Estimates for ideal, clean interfaces

Within estimated r2SCAN+rVV10, the CaAl4O7(100)/La2Si2O7(001) interface is found to have a work of separation W_sep of 1.7 J/m^2.

the Fe(110)/Rh(110) interface was studied in estimated r2SCAN+rVV10, where its work of separation W_sep equals 4.6 J/m^2.

Pm-3m NiAl(110) on Pnma Pt2Ge3(001) was studied in estimated r2SCAN+rVV10, where its work of separation W_sep equals 2.2 J/m^2.

Pm-3n Nb3Te(100) on Pm-3m AuZn(110) was studied in estimated r2SCAN+rVV10, where its work of separation W_sep equals 2.7 J/m^2.